Machine-learning estimates for known or invented materials (not simulated directly).

According to ML-r2SCAN, Ba6AlCo2Si9N9O15 (Pm, No. 6) has a bulk modulus B0 of 107 GPa.